1. RhAsSe (P213): ML-r2SCAN m*_DOS (electrons) 4.2 mₑ
2. AuHgF4 (P21/c): ML-r2SCAN+U m*_DOS (electrons) 6.9 mₑ
3. K2Rb4Ba3Np3Sb4Te8 (C2/m): ML-r2SCAN+rVV10 m*_DOS (electrons) 3.2 mₑ
4. Rb14Cr7NiAg14Pd3S32 (P1): ML-r2SCAN m*_DOS (electrons) 6.5 mₑ